Machine-learning estimates, not calculations

## rock-salt MgO, As replacing an O atom paired with a Cr interstitial
estimated HSE06 results
remark: shallow levels aren't counted
transition level above valence band (+3/+2): 1.51 eV

## wurtzite AlN, Fe substituting for Al and substitutional Zr on the Al site on neighbouring sites
surrogate HSE06 results
binding energy when E_F lies at the conduction band's bottom: 0.38 eV

## beta-Si3N4 [P63/m], substitutional germanium on the silicon sublattice paired with tin substituting for silicon
ML-predicted HSE06 results
complex binding energy with E_F at mid-gap: -0.09 eV

## zinc-blende BAs, Pt atom at an interstitial site carrying total charge 0
estimated r2SCAN results
rate-limiting migration barrier: 1.22 eV

## HfO2 [P21/c], W atom at an interstitial site, q = +4, monoclinic
ML-estimated HSE06 results
activation energy for migration: 2.75 eV

## germanium, P on Ge's site next to Te on Ge's site
ML-estimated HSE06 results
binding energy (attraction positive) for P_Ge(+1) + Te_Ge(+2) + e⁻ → P_Ge–Te_Ge(+2): -0.26 eV

## wurtzite GaN, Sn on Ga's site next to interstitial Na
surrogate HSE06 results
defect-pair binding energy for Sn_Ga(+1) + Na_i(+1) → Sn_Ga–Na_i(+2): -0.45 eV

## rutile GeO2 [P42/mnm], Se at a site normally held by O next to a single Na atom replacing Ge
ML-predicted HSE06 results
binding energy (positive if they attract) (between neutral defects): 3.24 eV

## anatase TiO2 [I41/amd], In on Ti's site next to P on O's site
ML-HSE06 results
remark: shallow levels aren't counted
charge transition level (+4/+2) below the conduction band minimum: 0.91 eV

## zinc-blende GaP, interstitial W atom [+6]
surrogate r2SCAN results
activation energy for migration: 2.49 eV

## 4H-SiC, nearest-neighbour pair of a single C atom replacing Si and the Fe interstitial
estimated HSE06 results
remark: shallow levels aren't counted
position of the +2/+1 level above the VBM: 0.94 eV

## beta-Ga2O3, complex of F substituting for O and Re at a Ga site
ML-predicted HSE06 results
binding energy with the Fermi level at mid-gap: -0.93 eV

## rock-salt TiC, Au_Ti–V_Ti pair
estimated r2SCAN results
migration energy: 5.08 eV

## silicon, Ta_Si substitution next to a Si vacancy
estimated HSE06 results
remark: shallow levels aren't counted
-1/-2 thermodynamic level (from VBM): 1.09 eV

## diamond, Mn interstitial immediately neighbouring As occupying one C site
ML-predicted HSE06 results
binding energy (positive if they attract) (between neutral defects): 2.45 eV

## θ-Al2O3, vacancy left by a missing O atom immediately neighbouring a single Li interstitial
ML-predicted HSE06 results
energy released by the reaction v_O(-1) + Li_i(+1) → v_O–Li_i(0): 1.68 eV

## bixbyite In2O3, Se_O-Si_In complex
estimated HSE06 results
remark: shallow levels aren't counted
ε(+5/+3) above the valence band maximum: 0.65 eV

## monoclinic ZrO2 [P21/c], single Ga atom replacing Zr paired with In occupying one Zr site at nearest-neighbour distance
ML-HSE06 results
remark: shallow levels aren't counted
transition level above valence band (+1/0): 0.42 eV

## crystalline InGaZnO4, with Ga and Zn ordered in rows, Re_Ga-V_O pair
surrogate HSE06 results
binding energy for Re_Ga(+2) + v_O(+2) → Re_Ga–v_O(+4): -0.99 eV

## cubic Y2O3 [Ia-3], Cl on O's site next to interstitial Be
estimated HSE06 results
remark: shallow levels aren't counted
ε(+3/+1) above the valence band maximum: 3.99 eV

## wurtzite ZnO [P63mc], bromine on the oxygen site paired with substitutional hafnium on the zinc sublattice
ML-HSE06 results
binding energy of the neutral pair: -1.11 eV

## bulk 2H-MoS2, nearest-neighbour configuration of one Al atom in place of a host Mo atom and Te occupying one S site
estimated HSE06 results
binding energy of the neutral pair: 0.6 eV

## zinc-blende ZnS, diffusing Zr interstitials [+4]
ML-HSE06 results
diffusion barrier: 1.81 eV

## CuAu-I ordered InGaAs2 [P-4m2], 1NN complex of Cu at an interstitial site with a single Ga vacancy, an ordered alloy
ML-estimated HSE06 results
pair binding energy (v_Ga(-2) + Cu_i(+1) → v_Ga–Cu_i(-1)): 1.27 eV